Q: What does ML-r²SCAN give for O47 W17 (R-3m, #166)?
A: The cohesive energy is 6.53 eV/atom.